ML estimates for known or invented materials.

HfCo6Zn5 (C2/m) by ML-r2SCAN -> interband contribution to ε_2 at 1.5 eV 28.7
Sc4AgAu2Zn (R-3m) by ML-r2SCAN -> longitudinal acoustic velocity 4.37 km s⁻¹
RbTcO4 (I41/a), Br on O's site, in the growth that favours it most by ML-r2SCAN with HSE06 band edges (remark: further charges may be stable) -> energy of formation for net charge 0 with the electron chemical potential at the VBM 1.69 eV
Pb2Al5O9I (Pnn2) by ML-r2SCAN shifted to the HSE06 gap with spin–orbit coupling -> refractive index at 589 nm for light polarized along c 1.96